Estimates, from a fitted model

ML-estimated enthalpy of formation from the elements [eV/atom]
EuTl3F6: -2.66
Zr0.98Mg0.02H1.5: -0.54
MgFe2 (Fd-3m, No. 227): 0.02
Ca2Sb2Rh4O13: -1.71
CBr3: 0.00
CuGa4: -0.09
Na2H2SO5: -1.72
SrRe2H2O9: -1.86
niobium oxytribromide: -1.53
Nb3S4: -1.23
Li0.49In1.51: -0.21
CuBF5: -2.54
AlNi2: -0.49
CaAsF5: -3.01
Sr2CoNbO6: -2.81
Ce2Al: -0.31